Bi5Au2Ba4 (P2/m, no. 10) / ML-HSE06 / estimated band gap 0.0 eV
Co2Ti5Te2O17 (P1, no. 1) / ML-HSE06 / estimated band gap 3.1 eV
Sr6N2Po3 (I4/mmm, no. 139) / ML-HSE06 / estimated band gap 1.3 eV
AlScSr2O5 (P-1, no. 2) / ML-DD-RSH-CAM with spin-orbit coupling / estimated band gap 7.2 eV
I2AsF6 (C2/m, no. 12) / ML-HSE06 / estimated band gap 1.0 eV
K4BaCr3O12 (P-3) / ML-HSE06 / estimated band gap 4.4 eV
NpCeO2Te (I4mm, no. 107) / ML-HSE06 / estimated band gap 2.1 eV
Pt3NiK2O6 (R-3m, no. 166) / ML-HSE06 / estimated band gap 0.0 eV
BaLiSbS3 (Pbam, no. 55) / ML-HSE06 / estimated band gap 2.6 eV
GaAc2N3 (Pnma, no. 62) / ML-HSE06 / estimated band gap 1.7 eV
ZnTeSe2 (I-43m, no. 217) / ML-HSE06 / estimated band gap 1.5 eV
Os2NpXeO6F5 (C2/m, no. 12) / ML-HSE06 / estimated band gap 1.0 eV
CsRbRu2O8 (C2/m) / ML-HSE06 / estimated band gap 1.3 eV
PaCaNaO4 (Imma, no. 74) / ML-GW (G₀W₀@r2SCAN) / estimated band gap 6.2 eV
YScO3 (R-3c) / ML-GW (G₀W₀@r2SCAN) / estimated band gap 6.8 eV
IrOsSiP7 (P21, no. 4) / ML-HSE06 / estimated band gap 1.7 eV